Q: What does ML-hybrid DFT (HSE06) give for YScAl2Zn2O8 (P212121)?
A: The estimated band gap is 5.1 eV.

Q: What does ML-DFT (r2SCAN) give for Rb₅Tc₂O₆ (C2/c, #15)?
A: The hole effective mass mp* is 23 m_0.

Task: estimate the ML-DFT (r2SCAN) result for the (101̄0) surface of Be₂Al₂O₅ (P6₃, #173) (from the bulk band edges).
Answer: VBM depth below vacuum 7.6 eV

Q: What does ML-DFT (r2SCAN) give for TiS on ZnO(000-1)?
A: The specific interface energy γi is -2.6 J/m^2.